# Values estimated by a neural network for real and hypothetical materials (not first-principles results)

We ran ML-r2SCAN on Tl2AsTe2S (Cmc2_1) and found that its elastic constant (C12) is 15 GPa.

We ran ML-r²SCAN+U and HSE06 on FeCo2TeS3 (Cm) and found that its elastic constant (C12) is 28 GPa.